## β-Al1.25In0.5Ga0.25O3/β-Sc0.5In0.5LuO3 on β-AlIn0.5Ga0.5O3(001)
an ML model of a dielectric-dependent hybrid+SOC results
remark: this method failed a lab check
conduction band offset of β-Sc0.5In0.5LuO3 with respect to β-Al1.25In0.5Ga0.25O3: 0.96 eV

## PbTiO3/KNbO3 heterojunction (substrate: CaHfO3(001))
an ML model of a dielectric-dependent hybrid+SOC results
remark: this method failed a lab check
conduction band offset of KNbO3 with respect to PbTiO3: -0.45 eV

## CaxPb1−xSnO3 (x = 0.5)/SrHfxTi1−xO3 (x = 0.75) heterojunction (substrate: PbZr0.5Ti0.5O3(001))
an ML model of a dielectric-dependent hybrid+SOC results
remark: this method failed a lab check
conduction band offset of SrHf0.75Ti0.25O3 with respect to Ca0.5Pb0.5SnO3: 0.52 eV

## β-(AlxIn1−x)2O3 (x = 0.75)/β-Al1.25In0.25Ga0.5O3 heterojunction (substrate: β-AlGaO3(010))
an ML model of a dielectric-dependent hybrid+SOC results
remark: this method failed a lab check
conduction band offset of β-Al1.25In0.25Ga0.5O3 with respect to β-Al1.5In0.5O3: -0.03 eV

## PbTiO3/BiGaO3 on SrTiO3(001)
an ML model of a dielectric-dependent hybrid+SOC results
remark: this method failed a lab check
conduction band offset of BiGaO3 with respect to PbTiO3: 0.60 eV

## NaSbO3/KTa0.5Nb0.5O3 on CaTiO3(001)
an ML model of a dielectric-dependent hybrid+SOC results
remark: this method failed a lab check
conduction band offset of KTa0.5Nb0.5O3 with respect to NaSbO3: 0.31 eV

## Sr0.5Ca0.5HfO3/SrHfO3 on LaScO3(001)
an ML model of a dielectric-dependent hybrid+SOC results
remark: this method failed a lab check
conduction band offset of SrHfO3 with respect to Sr0.5Ca0.5HfO3: -0.10 eV

## Ba0.5Sr0.5TiO3/KTa0.75Nb0.25O3 on KSbO3(001)
an ML model of a dielectric-dependent hybrid+SOC results
remark: this method failed a lab check
conduction band offset of KTa0.75Nb0.25O3 with respect to Ba0.5Sr0.5TiO3: -0.16 eV

## SrZrxHf1−xO3 (x = 0.25)/BaHfxGe1−xO3 (x = 0.75) heterojunction (substrate: PbSnO3(001))
an ML model of a dielectric-dependent hybrid+SOC results
remark: this method failed a lab check
conduction band offset of BaHf0.75Ge0.25O3 with respect to SrZr0.25Hf0.75O3: -0.19 eV

## BiAlxGa1−xO3 (x = 0.75)/SrZrO3 heterojunction (substrate: LaGaO3(001))
an ML model of a dielectric-dependent hybrid+SOC results
remark: this method failed a lab check
conduction band offset of SrZrO3 with respect to BiAl0.75Ga0.25O3: 1.82 eV

## LaScO3/BiGaxIn1−xO3 (x = 0.75) heterojunction (substrate: KTa0.25Nb0.75O3(001))
an ML model of a dielectric-dependent hybrid+SOC results
remark: this method failed a lab check
conduction band offset of BiGa0.75In0.25O3 with respect to LaScO3: -1.99 eV

## LaScO3/CaSnO3 heterojunction (substrate: Na0.5Ag0.5SbO3(001))
an ML model of a dielectric-dependent hybrid+SOC results
remark: this method failed a lab check
conduction band offset of CaSnO3 with respect to LaScO3: -1.89 eV

## β-Al1.25Ga0.75O3/β-In0.25Ga1.75O3 on β-Ga2O3(−201)
an ML model of a dielectric-dependent hybrid+SOC results
remark: this method failed a lab check
conduction band offset of β-In0.25Ga1.75O3 with respect to β-Al1.25Ga0.75O3: -1.08 eV

## PbHfO3/BaSnO3 heterojunction (substrate: PbZr0.5Hf0.5O3(001))
an ML model of a dielectric-dependent hybrid+SOC results
remark: this method failed a lab check
conduction band offset of BaSnO3 with respect to PbHfO3: -1.71 eV

## LaGaO3/KTa0.5Nb0.5O3 on YScO3(001)
an ML model of a dielectric-dependent hybrid+SOC results
remark: this method failed a lab check
conduction band offset of KTa0.5Nb0.5O3 with respect to LaGaO3: -2.32 eV

## Ba0.5Pb0.5Hf0.75Ge0.25O3/KTaO3 heterojunction (substrate: AgNbO3(001))
an ML model of a dielectric-dependent hybrid+SOC results
remark: this method failed a lab check
conduction band offset of KTaO3 with respect to Ba0.5Pb0.5Hf0.75Ge0.25O3: -1.21 eV